Estimates, from a fitted model

# ML-estimated compression modulus [GPa]; ML-estimated thermal conductivity λ [W/(m K)]
La3 Rb2 | 11 4.9
Mg0.78Mn0.22Cr2O4 | 200 7.8
La$_{3.95}$Gd$_{0.05}$Al$_{2}$O$_{9}$ | 120 3.2
Co1 Si1 Zr1 | 170 8
Ba$_{3}$MoNb$_{0.25}$Ta$_{0.75}$O$_{8.5}$ | 73 1.1
C$_{0.98}$O$_{0.02}$ | 270 622
CuV(GeO3)2 | 120 4.3
LaMg2Bi2 | 41 4.0
V$_{0.82}$Ti$_{0.18}$Zn$_{2}$ | 130 14
Ba$_{0.85}$Eu$_{0.15}$ClF | 46 1.3
SrTe$_{0.8}$Se$_{0.2}$ | 39 3.6
Ag1 Er1 S2 | 65 1.1
Ca3 Ga3 P5 | 62 3.4
CsYGeO4 | 72 2.2
N1 O1 Se2 Sm3 | 76 2.2
BaAlGe2 | 47 1.9